Calculated results with some random noise added

approximate r2SCAN run on bixbyite In2O3, La on In moving with a neighbouring V_In in charge state -3 finished: migration barrier (in all three dimensions) = 2.14 eV
approximate r2SCAN run on BN (F-43m), W migration by the interstitial mechanism, zinc-blende, charge +2 finished: migration enthalpy (in all three dimensions) = 2.06 eV
approximate r2SCAN run on rutile SnO2, Cl(O) diffusing via V(O) carrying total charge +1 (remark: The lowest form has the vacancy as far from the guest as the definition allows, so they may repel, and be kept together only by the definition) finished: activation energy for migration (along [0 0 1]) = 3.88 eV
approximate r2SCAN run on HfSiO4, +2 state of mobile interstitial Cu, zircon-type, unpaired electrons: 1 finished: hopping barrier for long-range diffusion (along [0 0 1]) = 0.69 eV
approximate r2SCAN run on bcc Mo, Ge on the Mo site paired with a Mo vacancy finished: diffusion barrier (in all three dimensions) = 1.08 eV
approximate DFT (r2SCAN) run on hafnium(IV) oxide (P2_1/c, no. 14), interstitial vanadium diffusion, monoclinic, doubly positive, unpaired electrons: 3 finished: migration barrier Em in the [1 0 1] direction = 2.57 eV
approximate HSE06 run on CdTe (F-43m), vacancy-assisted In on Cd sites (with V_Cd) carrying total charge -1, zinc-blende finished: long-range migration barrier (in all three dimensions) = 1.58 eV
approximate r2SCAN run on ZrO2 (P21/c), interstitial Ta [+5], monoclinic (remark: The lowest form's or the saddle's largest moves, in the smaller cell and then in HSE06, add up to over 0.8 Å, so HSE06's value is less sure) finished: migration barrier (along [1 0 1]) = 2 eV
approximate r2SCAN run on SiO2 (P3221), interstitial Sn diffusion, α-quartz, charge +2 (remark: The lowest form's or the saddle's largest moves, in the smaller cell and then in HSE06, add up to over 0.8 Å, so HSE06's value is less sure) finished: energy barrier for diffusion (excluding formation) (along [0 0 1]) = 0.84 eV
approximate r2SCAN run on MgO, diffusing Hf interstitials carrying total charge +2, rock-salt, unpaired electrons: 2 (remark: If the spin changes on the way, to 0 unpaired electrons, the barrier in r2SCAN could be as low as 0.82 eV; If the spin changes on the way, to 0 unpaired electrons, the barrier in HSE06 could be as low as 0.78 eV) finished: migration barrier (in all three dimensions) = 1.89 eV
approximate HSE06 run on Al2O3 (R-3c), interstitially diffusing W, q = +2, corundum, unpaired electrons: 2 (remark: 1 of the search's elastic bands or relaxations gave no result, which could hide a lower path) finished: migration enthalpy (along [0 0 1]) = 3.73 eV
approximate HSE06 run on ZrSiO4 (I41/amd), Br_i [+1], zircon-type finished: long-range migration barrier (along [0 0 1]) = 0.36 eV
approximate HSE06 run on Si3N4 (P63/m), interstitial Ge [+2], β-phase finished: kinetic barrier to long-range diffusion (along [0 0 1]) = 0.18 eV
approximate HSE06 run on LiTaO3 (R3c), Na migration by the interstitial mechanism, rhombohedral, charge +1 finished: energy barrier for diffusion (excluding formation) (in all three dimensions) = 2.74 eV
approximate r2SCAN run on zinc-blende GaAs, interstitial Mn atom carrying total charge +1, unpaired electrons: 4 finished: long-range migration barrier (in all three dimensions) = 0.18 eV
approximate r2SCAN run on InP (F-43m), interstitially diffusing C with charge 0, zinc-blende, unpaired electrons: 2 (remark: If the spin changes on the way, to 0 unpaired electrons, the barrier in r2SCAN could be as low as 1.05 eV; If the spin changes on the way, to 0 unpaired electrons, the barrier in HSE06 could be as low as 1.12 eV) finished: hopping barrier for long-range diffusion (in all three dimensions) = 1.81 eV
approximate r2SCAN run on BeO, +2 state of Zr_i, wurtzite (remark: If the spin changes on the way, to 2 unpaired electrons, the barrier in r2SCAN could be as low as 1.98 eV) finished: migration enthalpy (within the (0 0 1) plane) = 2.66 eV
approximate r2SCAN run on Si2N2O (Cmc21), interstitially diffusing Ta in charge state +2, orthorhombic, unpaired electrons: 3 finished: long-range migration barrier (along [0 0 1]) = 1.2 eV
approximate r2SCAN run on zinc-blende ZnTe, interstitially diffusing C, q = -2 finished: long-range migration barrier (in all three dimensions) = 0.63 eV
approximate HSE06 run on TiO2 (P42/mnm), B on interstitial sites in charge state +3, rutile finished: migration barrier (along [0 0 1]) = 0.46 eV
approximate DFT (r2SCAN) run on SiGe (F-43m), vanadium migration by the interstitial mechanism, ordered zinc-blende, charge +2, unpaired electrons: 3 finished: migration barrier (in all three dimensions) = 1.64 eV
approximate r2SCAN run on La2O3 (P-3m1), B substituting La and migrating via a La vacancy [-3], hexagonal finished: migration barrier (within the (0 0 1) plane) = 1.46 eV
approximate r2SCAN run on InGaAs2, Fe(i) [+1], ordered zinc-blende, unpaired electrons: 3 (remark: The search reached its limit of time before it had tried every likely hop, so a lower path is likelier than usual) finished: diffusion barrier (within the (0 0 1) plane) = 0.4 eV
approximate HSE06 run on LaAlO3 (R-3c), interstitial Cu atoms with charge +1, rhombohedral finished: energy barrier for diffusion (excluding formation) (in all three dimensions) = 1.06 eV